Every entry in this file is a machine-learned estimate of what the listed functional would return, not a calculated or measured result. Some random noise has been added.

For the Au interstitial where amorphous SnO$_2$ meets Si(001) (remark: an idealized interface; a learned potential made the glass), the ML-estimated r2SCAN dopant segregation energy (positive if the dopant prefers the semiconductor interior to every interface site) is about -1.6 eV.
Applied to the Ti–In complex (TiZn–InZn) in zinc blende ZnTe, ML-estimated HSE06 gives the binding energy of the complex (neutral defects, isolated defects minus complex) as 0.47 eV.
ML-estimated r2SCAN solute segregation energy (energy with the dopant at its preferred interface site less that with it in the semiconductor) for one Sb atom in place of a host Ge atom at the Ru/Ge(111) interface (remark: an idealized interface): -1.16 eV.
Next is a vacant site bordered by three B and one Si in substitutional positions in α-Ge, where ML-estimated HSE06 puts the overall cluster binding energy (all species neutral, positive when more stable than the fully separated parts) at about 0.3 eV.
With the ML-estimated HSE06 functional, the total vacancy-dopant binding energy for the S3SeV cluster in diamond-cubic Ge (remark: all defects neutral) works out to about 8.4 eV.
Density functional theory with ML-estimated HSE06 puts the E_bind (neutral defects, energy cost of separating the pair) for a cobalt dopant on a copper site complexed with a hydrogen interstitial in cuprite (dicopper oxide) at about 1.96 eV.
In this work, the best-site segregation energy for the Pd interstitial in the interfacial region of ScCo/Si(110) (remark: an idealized interface) at the ML-estimated r2SCAN level is -1.23 eV.
The pair binding energy (neutral pair from neutral constituents, positive if bound) that ML-estimated HSE06 assigns to the (Ta(B)–H(As)) defect complex in cubic BAs (F-43m) is 4.2 eV.
Q: What is the ML-estimated r2SCAN+rVV10 interfacial work of separation (both surfaces relaxed, impurity retained by the one that binds it more strongly) for Cu(111) in contact with NiGe(210) (MnP structure) across an interface containing a sheet density of 7.0e14 Zr atoms per cm² (remark: this method has passed no lab check, and failed one on pairs that react)? A: 2.5 J/m^2.
Method: ML-estimated HSE06; property: binding energy (positive if they attract) (between neutral defects); structure: Hf on Si's site next to Na on Ge's site in zinc-blende SiGe (F-43m, an ordered alloy); value: 2.7 eV.
Within the ML-estimated r2SCAN approximation, the work of separation for the La(111)/Al-terminated Ti$_3$AlC$_2$(0001) (312 MAX structure) interface after the addition of 7.6 atoms of Cl per square nanometre (remark: not checked against measurements) takes the value 0.6 J/m^2.
If you need the segregation energy per atom (most stable interface position minus a position inside the semiconductor) for Ga on a host lattice site located at the Si(001)/Ni$_5$Ga$_3$ boundary (remark: an idealized interface), ML-estimated r2SCAN gives about -1.0 eV.
For the E<sub>bind</sub> (energy cost of separating the pair) for neutral pair from neutral constituents for Nb on Hf's site next to Si on O's site in HfO2 (Pca21), the ML-estimated HSE06 value is 2.7 eV.
Checked the ML-estimated r2SCAN work of separation after relaxation for Tl(0001) on ZrO$_2$(-111) (baddeleyite structure) with a sheet density of 3.0e14 Zr atoms per cm² between them (remark: not checked against measurements) and got 0.73 J/m^2.
The short answer is that the ML-estimated HSE06 Eb for neutral defects (isolated defects minus complex) for interstitial F next to interstitial Pt in wurtzite GaN (P63mc) is 3.0 eV.
We consider substitutional P on the Ge site where Hf$_3$Si$_2$ meets Ge(111) (remark: an idealized interface), for which the ML-estimated r2SCAN segregation energy (negative when the best interface site is more stable than a site inside the semiconductor) is about -2.2 eV.
